compound; space group; theory; energy of formation [eV/atom]
Y2Au2Sn3; Cmcm; ML-r²SCAN; -0.62